Compound, Method, Remark, ΔE_f [eV per atom]
amorphous Ti0.73B0.27O0.782N0.722, ML-r2SCAN+rVV10, a learned potential made the glass, -2.18
amorphous Zn12Ge23Te65 (at.%), ML-r2SCAN+rVV10, a learned potential made the glass, -0.03
amorphous Ni46Nb17Si37 (at.%), ML-r2SCAN meta-GGA, a learned potential made the glass, -0.43
amorphous Al44Ti37Zr19 (at.%), ML-r2SCAN meta-GGA, a learned potential made the glass, -0.22
amorphous Al0.57Hf0.3Nb0.13O1.229N0.367, ML-r2SCAN+rVV10, a learned potential made the glass, -2.85
amorphous (SiO2)0.958(Ta2O5)0.042, ML-r2SCAN+rVV10, a learned potential made the glass, -2.99
amorphous Ti41Fe39Nb12Si8 oxide, ML-r2SCAN+rVV10, a learned potential made the glass, -2.82
amorphous Ge22Sb18Te39S21 (at.%), ML-r2SCAN+rVV10, a learned potential made the glass, -0.05
amorphous Zr51Hf32La17 oxynitride with 15% N, ML-r2SCAN+rVV10, a learned potential made the glass, -3.38
"amorphous Hf52H48 (at.%, mass density 2.450 g cm⁻³)", ML-r2SCAN+rVV10, a learned potential made the glass, -0.35
amorphous (TiO2)0.71(SrO)0.19(MgO)0.1, ML-r2SCAN+rVV10, a learned potential made the glass, -3.34
amorphous (In2O3)0.404(Al2O3)0.351(TeO2)0.246, ML-r2SCAN+rVV10, a learned potential made the glass, -2.30
amorphous Hf0.76Al0.24O1.166N0.476, ML-r2SCAN+rVV10, a learned potential made the glass, -3.00
amorphous Al0.52B0.48O1.265N0.156, ML-r2SCAN+rVV10, a learned potential made the glass, -2.66
amorphous B0.83Mg0.17O0.845N0.38, ML-r2SCAN+rVV10, a learned potential made the glass, -2.04
amorphous (Ga2O3)0.381(P2O5)0.314(WO3)0.22(SnO2)0.085, ML-r2SCAN+rVV10, a learned potential made the glass, -2.21